These calculated values have been blurred a little, so none is exact

HfO2 [Pca21], single O interstitial next to the H interstitial
functional: approximate HSE06
ε(+2/+1) above the valence band maximum: 0.83 eV

monoclinic ZrO2 [P21/c], single F interstitial with one Nb atom in place of a host Zr atom as its nearest neighbour
functional: approximate HSE06
remark: Nb_Zr–F_i can rearrange into a lower defect; F_i can rearrange into a lower defect
energy gain upon Nb_Zr(+1) + F_i(-1) → Nb_Zr–F_i(0): 0.3 eV

wurtzite GaN, manganese at a gallium site beside arsenic in place of one nitrogen atom
functional: approximate HSE06
transition level above valence band (+2/+1): 0.32 eV

HfZrO4 [Pc], Si at a site normally held by Hf as a nearest neighbour of Al on the Zr sublattice, an ordered alloy
functional: approximate HSE06
remark: some electrons of Al_Zr–Si_Hf(-2) may be the host's own
charge-conserving binding energy for Al_Zr(-1) + Si_Hf(-1) → Al_Zr–Si_Hf(-2): 0.31 eV

hafnon, HfSiO4, Si at a site normally held by Hf next to the F-on-O substitution
functional: approximate HSE06
remark: F_O–Si_Hf(-5) can rearrange into a lower defect; some electrons of F_O–Si_Hf(-5) may be the host's own; F_O–Si_Hf(-5) may not be converged; the host may rearrange around F_O(-1)
binding energy (positive if they attract) (F_O(-1) + Si_Hf(-2) + 2 e⁻ → F_O–Si_Hf(-5)): -0.08 eV

β-Si3N4, P at a site normally held by Si paired with substitutional Mg on the Si site at nearest-neighbour distance
functional: approximate HSE06
charge transition level (0/-1) below the conduction band minimum: 4.57 eV

In2O3, Mo(i)^+6, bixbyite
functional: approximate r2SCAN
remark: r2SCAN's barrier changed by -0.56 eV from the smaller supercell to the larger, so it may not be converged in the cell's size; In r2SCAN another form that isn't compact lies up to 0.7 eV below the one that the barrier counts from; The lowest form's or the saddle's largest moves, in the smaller cell and then in HSE06, add up to over 0.8 Å, so HSE06's value is less sure
migration barrier (in all three dimensions): 2.19 eV

4H-SiC, one S atom in place of a host C atom directly beside a single C atom replacing Si
functional: approximate HSE06
remark: C_Si–S_C can rearrange into a lower defect
binding energy with pair and constituents neutral: 2.3 eV